Estimates for ideal, clean interfaces

ML-predicted r2SCAN+rVV10 gives R-3m PtCoO2(0001) on Fd-3m MgAl2O4(111) (remark: this method failed a lab check: work of separation) a work of separation W_sep of 3.6 J m⁻². ML-predicted r2SCAN+rVV10 predicts that Nb3Pt (100) grown on K3Bi (0001) (remark: this method failed a lab check: work of separation) has a work of separation W_sep of 1.3 J m⁻². ML-predicted r2SCAN+rVV10 predicts that YGe (010) grown on Cu3Al (100) has a work of separation W_sep of 2.4 J m⁻². ML-predicted r2SCAN+rVV10 predicts that P63/mcm Nb5N6(0001) on R-3m Bi(0001) has a work of separation W_sep of 1.5 J m⁻². ML-predicted r2SCAN+rVV10 gives P6/mmm YCo5(10-10) on P63/mmc Re(0001) a work of separation W_sep of 4.4 J m⁻². ML-predicted r2SCAN+rVV10 predicts that Pbcn Rh2S3(100) on P63mc InN(11-20) has a work of separation W_sep of 1.8 J m⁻². ML-predicted r2SCAN+rVV10 gives TeO3 (01-12) grown on SrCaSn (100) a work of separation W_sep of 4.1 J m⁻². ML-predicted r2SCAN+rVV10 gives Mo (110) grown on Ni3Sn4 (001) a work of separation W_sep of 3.6 J m⁻². ML-predicted r2SCAN+rVV10 gives hexagonal Co (10-11) grown on NbRu (101) a work of separation W_sep of 5 J m⁻². ML-predicted r2SCAN+rVV10 gives CaSnF6 (01-12) grown on InGaAs2 (100) [zincblende (110)] a work of separation W_sep of 0.5 J m⁻². ML-predicted r2SCAN+rVV10 gives Y3Ge5 (010) grown on Nb5Te4 (110) a work of separation W_sep of 1.1 J m⁻². ML-predicted r2SCAN+rVV10 predicts that Ce(001) on TiSi2(010) (C49 structure) (remark: this method has passed no lab check, and failed one on pairs that react) has a work of separation W_sep of 2.7 J m⁻². ML-predicted r2SCAN+rVV10 predicts that NaLuS2 (10-14) grown on ZnSe (100) has a work of separation W_sep of 0.8 J m⁻². ML-predicted r2SCAN+rVV10 gives MnAl (001) grown on ZnGa2O4 (100) (remark: this method failed a lab check: work of separation) a work of separation W_sep of 3.3 J m⁻². ML-predicted r2SCAN+rVV10 predicts that NiSb (0001) grown on LiPb (11-20) has a work of separation W_sep of 1.9 J m⁻². ML-predicted r2SCAN+rVV10 predicts that MgPdF6 (01-12) grown on ZnSnF6 (01-12) has a work of separation W_sep of 1.1 J m⁻². ML-predicted r2SCAN+rVV10 gives Pm-3m LaSn3(110) on Pnma SnSe(100) (remark: this method failed a lab check: work of separation) a work of separation W_sep of 0.8 J m⁻². ML-predicted r2SCAN+rVV10 gives Bi2Te2S (0001) grown on BiI3 (0001) a work of separation W_sep of 0.2 J m⁻². ML-predicted r2SCAN+rVV10 gives ZrN (100) grown on orthorhombic BiVO4 (010) (remark: this method failed a lab check: work of separation) a work of separation W_sep of 1.9 J m⁻². ML-predicted r2SCAN+rVV10 predicts that BaS (100) grown on RuSi (100) has a work of separation W_sep of 1.6 J m⁻². ML-predicted r2SCAN+rVV10 gives hexagonal MoS2 (0001) grown on SiC (111)A (F-43m) a work of separation W_sep of 1.1 J m⁻². ML-predicted r2SCAN+rVV10 predicts that Co2FeAl (110) grown on Ti5Se4 (100) has a work of separation W_sep of 1.8 J m⁻². ML-predicted r2SCAN+rVV10 predicts that Pm-3m TbHg(111) on I4/mcm Ta2Si(112) has a work of separation W_sep of 3.4 J m⁻². ML-predicted r2SCAN+rVV10 gives Sr2Nb5O9 (001) grown on ZnGa2O4 (100) (remark: this method failed a lab check: work of separation) a work of separation W_sep of 2.3 J m⁻².